Estimates, from a fitted model

For each compound: ML-estimated bandgap [eV]; ML-estimated static dielectric constant; ML-estimated enthalpy of formation ΔH_f [eV/atom]; ML-estimated thermal conductivity κ [W/(m K)]; ML-estimated volume per atom V₀ [Å³ per atom]
Rb2Ga4Sn4Te3Se12 = 1.69 10.5 -0.67 0.62 31.1
Ba2SrIn2O6 = 3.14 21.5 -2.5 2.03 16.70
BaSr(WO4)2 = 4.80 9.5 -2.8 2.63 15.23
Ba0.95Mn0.05MoO4 = 3.44 9.8 -2.6 3.08 16.54
La4Cr2SnS11 = 1.21 19.4 -1.7 1.02 21.4
YNi4B3O10 = 3.80 9.4 -2.2 4.56 9.55
Na2Si2Zn3S8 = 3.72 8.3 -1.1 1.59 21.6
Cd0.93Hg0.07Se = 1.44 10.4 -0.69 2.81 28.1
tetragonal RbGaO2 (I4/mcm) = 4.85 8.6 -2.1 3.92 16.47
BaCe2HgTe5 = 1.16 18.8 -1.5 0.54 34.2
AgAsGeS4 = 2.18 13.7 -0.30 0.69 22.1
monoclinic B2Mo3O12 (P21/c) = 3.18 7.7 -2.1 4.89 13.22
Mn(AsSe2)2 = 1.12 18.2 -0.35 2.29 24.5
Ba0.99Pb0.01F2 = 9.60 7.5 -4.2 5.6 20.0
La2Ti2ClO9 = 3.74 19.9 -3.0 1.89 13.86
RbLuZnSe3 = 2.54 11.1 -1.6 1.17 27.8